# Neural-network predictions (not simulated directly)

[ML-r2SCAN meta-GGA] SrCa2As9 (P3m1): reflectance at 550 nm = 38.5 %
[ML-r2SCAN meta-GGA] MgCuSnGe2 (I-4m2): mean ε2 over 800–2500 nm (interband only, no Drude term) = 24.6
[ML-r²SCAN with HSE06's shift] a-Hf0.48W0.26Zr0.26O2.26 (remark: a learned potential made the glass; this method failed a lab check): real part of the refractive index at 633 nm = 2.072
[ML-r2SCAN meta-GGA] Fe3CuC (R-3m): F_vib(100 K) = 51.0 meV per atom